Machine-learning estimates, not calculations

* zinc-blende SiGe in F-43m, Lu on Ge's site next to Lu on Ge's site, an ordered alloy: ML-predicted HSE06 (remark: shallow levels aren't counted) E(+/2+) - E_VBM 0 eV
* beta-Ga2O3, tantalum at the gallium position adjacent to interstitial vanadium: estimated HSE06 E_bind for neutral pair from neutral constituents (positive = bound) 0.6 eV
* 4H-SiC in P63mc, In on C's site next to Sc on Si's site: ML-estimated HSE06 E_bind for (In(C)-Sc(Si)) (q = -2) from In(C) (q = -1) + Sc(Si) (q = -1) (positive = bound) -0.5 eV
* alpha-Al2O3 in R-3c, Fe on Al's site next to Si on O's site: surrogate HSE06 E_bind for (Fe(Al)-Si(O)) (q = -4) from Fe(Al) (q = -2) + Si(O) (q = -2) (positive = bound) -0.29 eV
* C in Fd-3m, Bi migration by the vacancy mechanism, diamond-cubic, on C's site, paired with a vacancy of C, charge +1: surrogate r2SCAN migration barrier 11.05 eV
* GeO2 in P42/mnm, migration of the carbon interstitial, rutile, charge state +2: ML-estimated r2SCAN migration barrier 1.69 eV
* beryllium oxide (BeO) in P63mc, vacancy-assisted diffusion of substitutional hafnium on beryllium sites, wurtzite, charge state 0: ML-estimated r2SCAN migration barrier 2.86 eV
* Au in Fm-3m, Mg migration by the vacancy mechanism, fcc, on Au's site, paired with a vacancy of Au: ML-predicted r2SCAN migration barrier 0.61 eV
* monoclinic ZrO2 in P21/c, C on Zr's site next to interstitial H: ML-HSE06 E_bind for (C(Zr)-H(i)) (q = +1) from C(Zr) (q = 0) + H(i) (q = +1) (positive = bound) 1.32 eV
* zinc-blende ZnS in F-43m, Mg on Zn's site next to Sn on Zn's site: ML-HSE06 E_bind for Fermi energy at mid-gap (positive = bound) 0.09 eV
* CaF2 in Fm-3m, Al on Ca's site next to Ge on Ca's site: estimated HSE06 E_bind for neutral pair from neutral constituents (positive = bound) 1.56 eV
* hexagonal La2O3 in P-3m1, aluminum at the lanthanum position adjacent to silicon at the lanthanum position: estimated HSE06 (remark: shallow levels aren't counted) E(-/+) - E_VBM 4.65 eV
* wurtzite AlN, calcium at the aluminum position adjacent to niobium at the aluminum position: ML-predicted HSE06 (remark: shallow levels aren't counted) E(0/+) - E_VBM 3.54 eV
* α-SnO in P4/nmm, Mo on Sn's site next to interstitial Cr: surrogate HSE06 E_bind for neutral pair from neutral constituents (positive = bound) 0.6 eV
* cubic Sc2O3 in Ia-3, Ca on Sc's site next to Ga on O's site: surrogate HSE06 E_bind for (Ca(Sc)-Ga(O)) (q = -2) from Ca(Sc) (q = -1) + Ga(O) (q = -1) (positive = bound) -0.18 eV
* c-BN, rhenium at the boron position adjacent to sulfur at the nitrogen position: ML-predicted HSE06 E_bind for (Re(B)-S(N)) (q = +3) from Re(B) (q = +2) + S(N) (q = +1) (positive = bound) -1.94 eV
* zinc-blende GaAs in F-43m, F on As's site next to a vacancy of Ga: ML-HSE06 E_bind for (F(As)-V(Ga)) (q = +1) from F(As) (q = +2) + V(Ga) (q = -1) (positive = bound) 2.16 eV
* bixbyite Y2O3, niobium at the yttrium position adjacent to zinc at the yttrium position: surrogate HSE06 E_bind for (Nb(Y)-Zn(Y)) (q = +2) from Nb(Y) (q = +2) + Zn(Y) (q = 0) (positive = bound) 0.51 eV
* monoclinic HfO2 in P21/c, fluorine at the oxygen position adjacent to interstitial copper: ML-estimated HSE06 E_bind for Fermi energy at mid-gap (positive = bound) -0.09 eV
* bixbyite In2O3 in Ia-3, chlorine at the oxygen position adjacent to zinc at the indium position: ML-predicted HSE06 E_bind for (Cl(O)-Zn(In)) (q = +2) from Cl(O) (q = +1) + Zn(In) (q = +1) (positive = bound) 0.24 eV
* HfSiO4 in I41/amd, migration of the arsenic interstitial, zircon-type, charge state +1: ML-estimated r2SCAN migration barrier 0.79 eV
* YF3 in Pnma, Be migration by the interstitial mechanism, orthorhombic, charge +2: ML-predicted r2SCAN migration barrier 0.86 eV
* low quartz (SiO2), arsenic at the oxygen position adjacent to arsenic at the silicon position: surrogate HSE06 (remark: shallow levels aren't counted) E_CBM - E(+/2+) 6.35 eV
* alpha-GaN, oxygen at the nitrogen position adjacent to interstitial potassium: ML-estimated HSE06 E_bind for (O(N)-K(i)) (q = 0) from O(N) (q = +1) + K(i) (q = +1) + 2 e⁻ (positive = bound) -0.16 eV